ML-DFT-HSE06 gives cubic Cs2KYbF6 [Fm-3m] a predicted band gap of 6.36 eV.
ML-DFT-HSE06 predicts that monoclinic Zn12Hg2Te11S3 [P2/m] has a predicted band gap of 1.44 eV.
ML-G0W0 with spin-orbit coupling predicts that trigonal Pb3Ga3VGe2O14 [P321] has a predicted band gap of 4.13 eV.
ML-DD-r²SCANH with spin-orbit coupling gives tetragonal AgAlSiS4 [I-4] a predicted band gap of 4.55 eV.
ML-DFT-HSE06 gives cubic GaMo4S8 [F-43m] a predicted band gap of 0.87 eV.
ML-DFT-HSE06 predicts that monoclinic Tl2La2US6 [C2/m] has a predicted band gap of 2.54 eV.
ML-DFT-HSE06 predicts that hexagonal Zr2Cu2Zn3Sn [P63/mmc] has a predicted band gap of 0.00 eV.
ML-DFT-HSE06 gives orthorhombic K2Li2SeS [Pmma] a predicted band gap of 3.64 eV.
ML-DFT-HSE06 predicts that trigonal HfPt6In [P3] has a predicted band gap of 0.00 eV.
ML-evGW0 predicts that orthorhombic Mg3PoTeSe4 [Pmn21] has a predicted band gap of 1.89 eV.
ML-DFT-HSE06 gives monoclinic Y2OCl2 [C2/m] a predicted band gap of 0.68 eV.
ML-DFT-HSE06 predicts that tetragonal CsBaTaO4 [P4/nmm] has a predicted band gap of 3.59 eV.
ML-DFT-HSE06 predicts that triclinic In5Ru7 [P1] has a predicted band gap of 0.00 eV.
ML-DFT-HSE06 predicts that cubic MgDyPt [F-43m] (remark: 4f levels left out) has a predicted band gap of 0.00 eV.
ML-DFT-HSE06 predicts that tetragonal Hf2Zn2Sn2Bi2PdPt3 [P-4m2] has a predicted band gap of 0.00 eV.
ML-DFT-HSE06 gives rhombohedral Mn3WO6 [R-3] a predicted band gap of 2.67 eV.